Estimates for ideal, clean interfaces

estimated r²SCAN+rVV10 gives a hexagonal HfB2(0001)/cubic ZnSe(110) stack (remark: this method failed a lab check: work of separation) a work of separation of 2.64 J/m².